Estimates only: a machine-learned model predicted what each named method would give, and no value below is a calculation or measurement. Some random noise has been added.

Going by ML-predicted HSE06, the defect binding energy (pair and separate parts all uncharged, positive means bound) for SrTiO3 with one H atom in an interstitial position sitting right next to substitutional Si on the Sr site should be 3.1 eV.
ML-predicted HSE06 puts the complex binding energy (sum of the two neutral formation energies minus that of the neutral pair) for the 1NN complex of Ag substituting for Si with a single Cr interstitial in SiGe at about 1.7 eV.
Next is the Au interstitial captured by the O vacancy in ZrSiO4, where ML-predicted HSE06 puts the neutral complex binding energy at 6.6 eV.
System: NiSi2(111) (fluorite structure) coated with Ag(111), with C at 0.29 monolayer coverage at the boundary (remark: not checked against measurements); functional: ML-predicted r2SCAN; separation energy per unit area (after relaxation, impurity kept on the side that minimizes the energy): about 1.14 J/m2.
For Mo(110) deposited over F at 1/2 monolayer coverage on NbC(001) (rock salt structure) (remark: this method has passed no lab check, and failed one on pairs that react), we find the ML-predicted r2SCAN+rVV10 film-substrate work of separation (including relaxation, with the impurity remaining on the surface where it is more stable) to be about 1.11 J/m².
ML-predicted HSE06 puts the defect-pair binding energy (all species neutral, positive for attraction) for the first-neighbour pair formed by vanadium at an interstitial site and the Cr interstitial in bulk 2H-MoS2 at about 1.8 eV.
Using ML-predicted r2SCAN, we find that the interfacial work of separation (both surfaces relaxed, impurity retained by the one that binds it more strongly) for Au(111)/fluorite-type CeO2(110) with 0.82 ML of Cl between film and substrate (remark: not checked against measurements) is 0.6 J/m2.
Within ML-predicted r2SCAN, the work of separation (relaxed separated slabs minus the joined interface, per unit area, with the impurity on its preferred side) for a layer of CuZn(110) on a substrate of WSi2(001) (molybdenum disilicide structure) with B at a coverage of 0.60 ML sandwiched between them (remark: not checked against measurements) comes to 2.07 J/m².
If you need the relaxed work of separation (impurity left on the energetically preferred surface) for the Pt(111)/rhombohedral oxyfluoride-type YOF(0001) interface with 8.1 H atoms per square nanometre (remark: this method failed a lab check: a work of adhesion's change between two substrates), ML-predicted r2SCAN+rVV10 gives about 0.5 J/m2.
The entry for the Hf/Si(001) heterointerface hosting substitutional B on the Si site (remark: an idealized interface) records the ML-predicted r2SCAN segregation energy per dopant atom as -1.1 eV.
Density functional theory with ML-predicted HSE06 puts the binding energy (energy released when two neutral defects form a neutral pair) for a defect pair in SiGe, ordered as zinc blende (the real alloy is random) with substitutional W on the Si site next to the Cr interstitial at about 2.4 eV.
Next is Au(111) in contact with TiO2-ended SrTiO3(001) (cubic perovskite structure) across an interface containing Mg at 12.1 atoms per nm² (remark: this method failed a lab check: a work of adhesion's change between two substrates), where ML-predicted r2SCAN+rVV10 puts the relaxed separation work (lower of the values for leaving the impurity on the film or on the substrate) at 1.41 J/m².
